Estimates, from a fitted model

For each compound: ML-estimated bandgap [eV]; ML-estimated melting point [kelvin]; ML-estimated Debye temperature Θ_D [K]; ML-estimated α_L [10⁻⁶/K]; ML-estimated average atomic volume [Å³ per atom]
AgHg1.5Mg0.5InTe4, 0.62 980 148 6.5 32
CsNaH3C3Cl11, 5.07 330 159 39.3 23
AgEuS4Si, 1.91 1200 234 11.2 22
CeInO3 (space group Pnma), 2.56 2200 403 10.2 13.8
As2Cl12O2SeTe4, 2.12 420 150 27.0 28
ZnFe0.1Sb1.9O6, 3.01 1600 534 6.0 11.2
Ca0.94Sr0.06O, 6.70 2800 615 13.0 14.1
AlBiIn2Nd6S15, 2.00 1500 271 12.1 23
Ga0.68In0.32P0.3Sb0.7, 0.78 970 272 6.5 27
Mo0.11W0.89S2 (space group P63/mmc), 2.06 1600 263 7.1 17.7
In8Li2Se13, 1.86 1200 192 11.2 27
BaS0.9Se0.1, 3.55 2200 238 14.0 33
Ga4In2Te9, 1.10 990 182 10.7 32
CsYInP3O11, 5.01 1600 394 8.8 15.1
Cu0.6Ni0.4O, 1.48 1500 419 11.1 9.7
CsEuSn0.08Ge0.92S4, 1.81 1200 184 18.3 28